Values estimated by a neural network for known or invented materials (not first-principles results):

[ML-DFT-r2SCAN] Pt1 Ru1 Ti1 Zn1 in I-4m2, tetragonal: unscreened plasma frequency = 3.3 eV
[ML-DFT-r2SCAN] Zn3Fe3Si2Sn2 in Cm: unscreened plasma frequency = 2.3 eV
[ML-DFT-r2SCAN] Ba12 In1 Pd6 in Im-3, cubic: unscreened plasma frequency = 1.5 eV
[ML-DFT-r2SCAN] Ag6 Bi1 Pt5 in Cmmm, orthorhombic: unscreened plasma frequency = 5.0 eV